ML estimates for materials that may not exist (not first-principles results)

When the AgMg(110)–SnO2(100) interface is calculated with ML-r²SCAN+rVV10 with HSE06 band edges, the n-SBH is -0.58 eV.
When NiAl(110) on BN(0001) (layered boron nitride structure) is calculated with ML-r²SCAN+rVV10 with HSE06 band edges, the n-SBH is 3.66 eV.